Compound; Symmetry; Method; N(EF) [per eV per atom]
tetragonal intermetallic Ca2Li; I4/mmm, No. 139; ML-DFT (r2SCAN); 0.98
Zr4CGe; I422; ML-DFT (r2SCAN); 0.476
LaGa6Ir4Pb; R-3m; ML-DFT (r2SCAN); 0.344
trigonal Ba3CaTe2O9; P-3m1, No. 164; ML-DFT (r2SCAN); 0.0353
rhombohedral intermetallic PdHf3Mo8; R3m, No. 160; ML-DFT (r2SCAN); 0.649
cubic SnCr2S4 (tin chromium sulfide); Fd-3m, No. 227; ML-DFT (r2SCAN); 0.376
orthorhombic intermetallic Ti5Ru6Sc; Immm, No. 71; ML-DFT (r2SCAN); 0.227
tetragonal Hf2MgZr2Al6Ni2; P4/mbm, No. 127; ML-DFT (r2SCAN); 0.429
tetragonal Y3HoNb6Ag8Sn2; I4/mmm, No. 139; ML-DFT (r2SCAN); 0.667
rhombohedral intermetallic Sc4PtCu2Au; R-3m, No. 166; ML-DFT (r2SCAN); 0.604
tetragonal intermetallic Cd2Ga2AgAu4; P4mm, No. 99; ML-DFT (r2SCAN); 0.286
monoclinic ScV6GaSi5 (scandium vanadium gallium silicide); Pm, No. 6; ML-DFT (r2SCAN); 0.399
HfNb2Ni; Ama2; ML-DFT (r2SCAN); 0.87
tetragonal Mg3Be7Al3Pd8Rh42; P4/mmm, No. 123; ML-DFT (r2SCAN); 1.02
Sr4AuSn3; Pmm2; ML-DFT (r2SCAN); 0.521
LaPd2Ga; P63/mmc; ML-DFT (r2SCAN); 0.506
Pd2Cu3Zn3; Pmmm; ML-DFT (r2SCAN); 0.281
Ca6In5Ga; Cmmm; ML-DFT (r2SCAN); 0.428
monoclinic Tb8In2Sn4BiP6; C2/m, No. 12; ML-DFT (r2SCAN); 0.231
Ti2MnAs3S12; Imm2; ML-DFT (r2SCAN); 0.158
hexagonal Sc3NiRh3Si2 (scandium nickel rhodium silicide); P-62m, No. 189; ML-DFT (r2SCAN); 0.340
tetragonal Zr2NbFe5B2 (zirconium niobium iron boride); P4/mbm, No. 127; ML-DFT (r2SCAN); 0.389
Sr2Nb3CuSi2; P4mm; ML-DFT (r2SCAN); 0.470
trigonal intermetallic In7Sc2; P-31m, No. 162; ML-DFT (r2SCAN); 0.513